Estimated by a model fitted to DFT

1. Fd-3m YRh2(100) on P63/mmc WB2(0001): ML-estimated r²SCAN+rVV10 W_sep 4.5 J/m²
2. ZrN(100)/ErAs(100): ML-estimated r²SCAN+rVV10 W_sep 1.37 J/m²
3. Mn₂Au(001)/Ru(0001): ML-estimated r²SCAN+rVV10 W_sep 3.98 J/m²
4. NbTe₄(111)/SrPd₅(0001): ML-estimated r²SCAN+rVV10 W_sep 2.25 J/m²
5. CoGe(110)/Zr₂InN(0001): ML-estimated r²SCAN+rVV10 W_sep 4.36 J/m²
6. Pnma Ir2Si(010) on Im-3m K(100): ML-estimated r²SCAN+rVV10 W_sep 1.52 J/m²
7. RbHoO₂(10-14)/ThSiO₄(110): ML-estimated r²SCAN+rVV10 W_sep 0.88 J/m²
8. TaIr₃(110)/ScRh₃(111): ML-estimated r²SCAN+rVV10 W_sep 4.62 J/m²
9. Ti₃Se₄(10-10)/BiOCl(001): ML-estimated r²SCAN+rVV10 (remark: this method failed a lab check: work of separation) W_sep 0.74 J/m²
10. body-centered cubic W(110)/monoclinic MoTe₂(001): ML-estimated r²SCAN+rVV10 W_sep 1.64 J/m²
11. K₂PtS₂(011)/CaS(100): ML-estimated r²SCAN+rVV10 W_sep 0.33 J/m²
12. P63/mmc Cd(10-10) on P21/c Sr2B2O5(101): ML-estimated r²SCAN+rVV10 (remark: this method failed a lab check: work of separation) W_sep 0.59 J/m²
13. W₂C(111)/Sm₂O₂S(01-11): ML-estimated r²SCAN+rVV10 (remark: this method failed a lab check: work of separation) W_sep 1.96 J/m²
14. Pd(110)/La₂TiO₅(001): ML-estimated r²SCAN+rVV10 (remark: this method failed a lab check: work of separation) W_sep 1.77 J/m²
15. ScAl₃(111)/PtCoO₂(0001): ML-estimated r²SCAN+rVV10 W_sep 6.77 J/m²
16. I4/mcm Mo5Si3(101) on P63/mmc Er(0001): ML-estimated r²SCAN+rVV10 W_sep 3.53 J/m²
17. Cr₂O₃(01-12)/WS₂(0001): ML-estimated r²SCAN+rVV10 W_sep 0.45 J/m²
18. PdHg(110)/TaRuSb(110): ML-estimated r²SCAN+rVV10 (remark: this method failed a lab check: work of separation) W_sep 2.45 J/m²
19. VB₂(10-12)/FeNi₃(110): ML-estimated r²SCAN+rVV10 W_sep 4.28 J/m²
20. CaCN₂(01-12)/Zr₃GeO₈(001): ML-estimated r²SCAN+rVV10 W_sep 1.08 J/m²
21. Pm-3m Cu3Au(111) on Pnma BaSi2O5(100): ML-estimated r²SCAN+rVV10 (remark: this method failed a lab check: work of separation) W_sep 0.37 J/m²
22. Hf(10-10)/FeSi(100): ML-estimated r²SCAN+rVV10 (remark: this method failed a lab check: work of separation) W_sep 4.44 J/m²
23. Sn(100) on O-ended PtCoO2(01−11) (delafossite structure): ML-estimated r²SCAN+rVV10 (remark: this method has passed no lab check, and failed one on pairs that react) W_sep 1.89 J/m²
24. TmMg(100)/NiGe(101): ML-estimated r²SCAN+rVV10 W_sep 3.35 J/m²
25. AlGaAs₂(001) [zincblende (100)]/MgSiAs₂(001): ML-estimated r²SCAN+rVV10 W_sep 1.42 J/m²
26. PdHg(101)/BaZnOS(010): ML-estimated r²SCAN+rVV10 (remark: this method failed a lab check: work of separation) W_sep 0.69 J/m²
27. Ti₂InN(0001)/YB₁₂(111): ML-estimated r²SCAN+rVV10 W_sep 8.48 J/m²
28. Pnma LaYO3(001) on R-3m NaLuS2(10-14): ML-estimated r²SCAN+rVV10 W_sep 1.13 J/m²
29. Cr(100)/hexagonal Co(10-11): ML-estimated r²SCAN+rVV10 W_sep 4.33 J/m²
30. P-6m2 TaN(11-20) on Pm-3m NbO(100): ML-estimated r²SCAN+rVV10 W_sep 3.71 J/m²
31. P6/mmm NdGa2(0001) on R-3m RbNdO2(10-14): ML-estimated r²SCAN+rVV10 (remark: this method failed a lab check: work of separation) W_sep 1.01 J/m²
32. NdSF(001)/Sm₂O₂Se(01-11): ML-estimated r²SCAN+rVV10 W_sep 0.87 J/m²